Surrogate-model predictions

With surrogate DFT-HSE06, we obtain for the cadmium–carbon complex (Cd_Si–C_Si) in zinc blende SiC (remark: shallow levels aren't counted) a (-1/-2) defect level above the top of the valence band of 1.51 eV.

With surrogate DFT-HSE06, we obtain for the cobalt–yttrium complex (Co_i–Y_Hf) in m-HfO2 a binding energy of the complex for (Y_Hf–Co_i)′′ from Y_Hf′ + Co_i′ (> 0 is attractive) of 0.05 eV.

With ML-predicted DFT-HSE06, we obtain for the carbon–bromine complex (C_N–Br_N) in β-Si3N4 a binding energy of the complex for (Br_N–C_N)′ from Br_N^{×} + C_N′ (> 0 is attractive) of 0.32 eV.

With surrogate DFT-HSE06, we obtain for the lithium–hydrogen complex (Li_i–H_i) in low quartz (SiO2) (remark: shallow levels aren't counted) a (+2/0) defect level above the top of the valence band of 3.59 eV.

Calculations on the vacancy–scandium complex (V_Si–Sc_Si) in Si2N2O (space group Cmc21) with estimated DFT-HSE06 (remark: shallow levels aren't counted) yield a (-1/-2) defect level above the top of the valence band of 3.26 eV.

With estimated DFT-HSE06, we obtain for Be on In's site next to interstitial Li in zinc-blende InP (space group F-43m) a binding energy of the complex for neutral pair from neutral constituents (> 0 is attractive) of 1.76 eV.

Calculations on the sulfur–phosphorus complex (S_O–P_O) in monoclinic Ga2O3 with ML-estimated DFT-HSE06 yield a binding energy of the complex for (P_O–S_O)′ from P_O′ + S_O^{×} (> 0 is attractive) of 0.06 eV.

With surrogate DFT-HSE06, we obtain for the nickel–barium complex (Ni_Zr–Ba_Zr) in zircon (ZrSiO4) a binding energy of the complex for neutral pair from neutral constituents (> 0 is attractive) of 1.28 eV.

Calculations on the zinc–germanium complex (Zn_Zr–Ge_Zr) in monoclinic ZrO2 (space group P21/c) with estimated DFT-HSE06 (remark: shallow levels aren't counted) yield a (+1/0) defect level above the top of the valence band of 0.62 eV.

Calculations on Fe on In's site next to Ge on Ga's site in InGaZnO4 (space group P2/m) (an ordered alloy) with estimated DFT-HSE06 yield a binding energy of the complex for EF at the CBM (> 0 is attractive) of 0.32 eV.

Calculations on Ru migration by the interstitial mechanism in AlN (space group P63mc) (wurtzite, charge +4) with ML-DFT-r2SCAN yield a migration barrier of 2.83 eV.

Calculations on the antimony–barium complex (Sb_Ge–Ba_Ge) in diamond-cubic Ge (space group Fd-3m) with ML-DFT-HSE06 yield a binding energy of the complex for EF at the VBM (> 0 is attractive) of 0.33 eV.

Calculations on the oxygen–cobalt complex (O_i–Co_i) in diamond cubic Si with ML-estimated DFT-HSE06 yield a binding energy of the complex for (Co_i–O_i)^{•} from Co_i^{•} + O_i^{×} (> 0 is attractive) of 0.41 eV.

With ML-predicted DFT-HSE06, we obtain for the nitrogen–fluorine complex (N_O–F_O) in wurtzite ZnO a binding energy of the complex for EF at midgap (> 0 is attractive) of 0.45 eV.

Calculations on B migration by the interstitial mechanism in ZnTe (space group F-43m) (zinc-blende, charge 0) with ML-predicted DFT-r2SCAN yield a migration barrier of 0.71 eV.

With surrogate DFT-HSE06, we obtain for the titanium–chlorine complex (Ti_Cd–Cl_Te) in zinc blende CdTe (remark: shallow levels aren't counted) a (+3/+1) defect level above the top of the valence band of 0.31 eV.

With ML-DFT-r2SCAN, we obtain for Ta migration by the interstitial mechanism in WS2 (space group P63/mmc) (bulk 2H, charge +1) a migration barrier of 1.3 eV.

With estimated DFT-HSE06, we obtain for the nickel–iron complex (Ni_i–Fe_Ga) in hexagonal GaN a binding energy of the complex for (Fe_Ga–Ni_i)′ from Fe_Ga′ + Ni_i^{×} (> 0 is attractive) of 0.65 eV.

Calculations on Si on B's site next to interstitial F in cubic BAs (space group F-43m) with ML-DFT-HSE06 yield a binding energy of the complex for (Si_B–F_i)^{×} from Si_B^{•} + F_i′ (> 0 is attractive) of 0.71 eV.

Calculations on the fluorine–arsenic complex (F_i–As_Hf) in ordered Hf0.5Zr0.5O2 (space group Pc) (long-range-ordered alloy) with ML-predicted DFT-HSE06 (remark: shallow levels aren't counted) yield a (-2/-4) defect level below the bottom of the conduction band of 0.69 eV.

With ML-estimated DFT-HSE06, we obtain for the arsenic–aluminum complex (As_O–Al_Mg) in rock salt MgO a binding energy of the complex for (Al_Mg–As_O)^{×} from Al_Mg^{•} + As_O′ (> 0 is attractive) of 1.04 eV.

With ML-DFT-HSE06, we obtain for the nitrogen–bromine complex (N_O–Br_O) in rutile TiO2 (remark: shallow levels aren't counted) a (+6/+5) defect level below the bottom of the conduction band of 1.91 eV.

With estimated DFT-HSE06, we obtain for the tellurium–aluminum complex (Te_O–Al_Y) in cubic Y2O3 (space group Ia-3) (remark: shallow levels aren't counted) a (+4/+2) defect level below the bottom of the conduction band of 4.73 eV.

With ML-DFT-HSE06, we obtain for the chromium–chlorine complex (Cr_i–Cl_O) in α-Al2O3 a binding energy of the complex for (Cl_O–Cr_i)′ from Cl_O′ + Cr_i^{×} (> 0 is attractive) of 1.4 eV.